Estimated by a model fitted to DFT

{"compound": "Mo (110) deposited on YAlO₃ (001) (orthorhombic perovskite structure)", "method": "ML-predicted r2SCAN+rVV10", "remark": "this method failed a lab check: a work of adhesion's change between two substrates", "separation work [J m-2]": 1.99}
{"compound": "In (110) on an InBr (010) substrate", "method": "ML-predicted r2SCAN+rVV10", "remark": "this method failed a lab check: work of separation", "ideal work of separation (W_sep) [J m-2]": 0.44}
{"compound": "TaN (101̄0) (P6̄2m) on a LiO (112̄0) substrate", "method": "ML-predicted r2SCAN+rVV10", "remark": "this method failed a lab check: work of separation", "ideal work of separation (W_sep) [J m-2]": 5.95}
{"compound": "I4/mmm Y2BiO2(103) on Cmcm CrB(010)", "method": "ML-predicted r2SCAN+rVV10", "ideal work of separation (W_sep) [J m-2]": 2.4}
{"compound": "Al (111) on a BiGaO₃ (010) substrate", "method": "ML-predicted r2SCAN+rVV10", "remark": "this method failed a lab check: work of separation", "ideal work of separation (W_sep) [J m-2]": 0.41}
{"compound": "rhombohedral InSe (0001) on a NaYS₂ (0001) substrate", "method": "ML-predicted r2SCAN+rVV10", "ideal work of separation (W_sep) [J m-2]": 0.29}
{"compound": "P4/nmm SnO(001) on Cmce Ba2PdF6(100)", "method": "ML-predicted r2SCAN+rVV10", "ideal work of separation (W_sep) [J m-2]": 0.29}
{"compound": "RuAl (110) deposited on GaN (112̄0) (wurtzite structure)", "method": "ML-predicted r2SCAN+rVV10", "remark": "this method failed its lab check", "separation work [J m-2]": 2.36}
{"compound": "Bi₂O₂Se (101) on a BaSnO₃ (110) substrate", "method": "ML-predicted r2SCAN+rVV10", "ideal work of separation (W_sep) [J m-2]": 0.59}
{"compound": "K (110) on a CdP₂ (110) substrate", "method": "ML-predicted r2SCAN+rVV10", "remark": "this method failed a lab check: work of separation", "ideal work of separation (W_sep) [J m-2]": 0.9}
{"compound": "AlN (0001)A on a ZnO (0001)B substrate", "method": "ML-predicted r2SCAN+rVV10", "ideal work of separation (W_sep) [J m-2]": 4.56}
{"compound": "MoSi₂ (001) on a ZnSiN₂ (010) substrate", "method": "ML-predicted r2SCAN+rVV10", "remark": "this method failed a lab check: work of separation", "ideal work of separation (W_sep) [J m-2]": 2.29}
{"compound": "Pmc21 AlGaN2(100) [wurtzite (11-20)] on Fdd2 Sr3P4(010)", "method": "ML-predicted r2SCAN+rVV10", "ideal work of separation (W_sep) [J m-2]": 0.94}
{"compound": "P63/mmc ScTe(10-11) on Pm-3m VTc(100)", "method": "ML-predicted r2SCAN+rVV10", "ideal work of separation (W_sep) [J m-2]": 3.73}
{"compound": "ScPt (111) on an IrO₂ (101) substrate", "method": "ML-predicted r2SCAN+rVV10", "ideal work of separation (W_sep) [J m-2]": 4.51}
{"compound": "Fe₄N (111) on a Nb₆C₅ (021) substrate", "method": "ML-predicted r2SCAN+rVV10", "ideal work of separation (W_sep) [J m-2]": 3.88}